Estimated by a model fitted to DFT

## cubic ZnS(110)/CoSb$_3$(110) junction
estimated r2SCAN+rVV10 results
work of separation: 0.7 J m-2

## Ni$_2$Si(001)/SrAg$_5$(10$\bar{1}$0) junction
estimated r2SCAN+rVV10 results
work of separation: 2.26 J m-2

## PdGe(111)/ZrC(100) junction
estimated r2SCAN+rVV10 results
work of separation: 2.04 J m-2

## P63mc CdS(11-20) on R-3m SrZrN2(10-14)
estimated r2SCAN+rVV10 results
work of separation: 0.83 J m-2